Estimated by a model fitted to DFT

surrogate HSE06 predicts that yttrium at a zirconium site beside phosphorus in place of one zirconium atom in ZrSiO4 (space group I41/amd) (remark: shallow levels aren't counted) has a ε(0/-2) − E_V of 4.89 eV.
estimated HSE06 predicts that the Cu_Hf-Ti_Hf complex in monoclinic HfO2 (remark: shallow levels aren't counted) has a thermodynamic charge transition level (-2/-3) from the valence band of 3.08 eV.
ML-HSE06 predicts that the Na-on-Ga substitution next to substitutional Y on the Zn site in InGaZnO4 (space group P2/m) (an ordered alloy) (remark: shallow levels aren't counted) has a E(0/-1) − E_VBM of 0.73 eV.
ML-estimated HSE06 gives Hf substituting for Be paired with a Cl interstitial in wurtzite BeO (space group P63mc) (remark: shallow levels aren't counted) a transition level above valence band (-3/-5) of 9.38 eV.